Neural-network predictions for known or invented materials (not first-principles results):

ML-r2SCAN meta-GGA run on O6SbScSr2 (space group R3) finished: r2SCAN-BTE orientationally averaged lattice thermal conductivity at 300 K in the isotopically pure limit = 2.94 W/m·K
ML-r2SCAN meta-GGA run on AuRb3Si4 (space group Pmmn), at 300 K finished: isotopically pure lattice thermal conductivity = 0.70 W/m·K
ML-r2SCAN meta-GGA run on Ba2NdO6Ta (space group P21/c), at 300 K finished: isotopically pure lattice thermal conductivity = 1.64 W/m·K
ML-r2SCAN+rVV10 run on Ba3SiO (space group Pnma) finished: r2SCAN-BTE orientationally averaged lattice thermal conductivity at 300 K in the isotopically pure limit = 1.46 W/m·K
ML-r2SCAN meta-GGA run on GaHg2LiSe4 (space group P3) finished: r2SCAN-BTE orientationally averaged lattice thermal conductivity at 300 K in the isotopically pure limit = 0.60 W/m·K
ML-r2SCAN meta-GGA run on scheelite MoO4Ra, at 300 K finished: isotopically pure lattice thermal conductivity = 2.20 W/m·K
ML-r2SCAN meta-GGA run on RhSbTe (space group P213) finished: r2SCAN-BTE orientationally averaged lattice thermal conductivity at 300 K in the isotopically pure limit = 16.3 W/m·K
ML-r2SCAN+rVV10 run on Pd2Se4Zr (space group Pbam), at 300 K finished: isotopically pure lattice thermal conductivity = 3.4 W/m·K
ML-r2SCAN meta-GGA run on SrCa3S4 (space group P4/mmm), at 300 K finished: isotopically pure lattice thermal conductivity = 10.7 W/m·K
ML-r2SCAN+rVV10 run on K2Ag2TiS4 (space group C222) finished: r2SCAN-BTE orientationally averaged lattice thermal conductivity at 300 K in the isotopically pure limit = 0.63 W/m·K
ML-r2SCAN meta-GGA run on Al6Hf3O36Pd9Y2 (space group P63mc), temperature: 300 finished: r2SCAN-BTE orientationally averaged lattice thermal conductivity at 300 K in the isotopically pure limit = 7.3 W/m·K
ML-r2SCAN+rVV10 run on ordered NaSb0.5As2P0.5 (space group C2/c), temperature: 300 finished: r2SCAN-BTE orientationally averaged lattice thermal conductivity at 300 K in the isotopically pure limit = 0.77 W/m·K